According to ML-HSE06 + spin-orbit coupling, the Zn0.25Cd0.75Se–MgSe0.875S0.125 heterointerface on a (001) InP substrate (remark: this method failed a lab check) has a valence-band edge of Zn0.25Cd0.75Se above that of MgSe0.875S0.125 of 0.9 eV.